Machine-learning estimates, not calculations

ML-r2SCAN+rVV10 predicts that Pmmn TaNi3(100) on Pmmn RuB2(110) has an ideal work of separation (W_sep) of 4.7 J/m^2. ML-r2SCAN+rVV10 gives Pmmn CuTe(001) on P63/mmc Ti(0001) an ideal work of separation (W_sep) of 2.1 J/m^2. ML-r2SCAN+rVV10 gives a film of Os (0001) on YTaO4 (−111) (remark: this method failed a lab check: a work of adhesion's change between two substrates) a separation work of 1.4 J/m^2. ML-r2SCAN+rVV10 gives Ni2In3 (01-11) deposited on LaZn (110) an ideal work of separation (W_sep) of 2.1 J/m^2.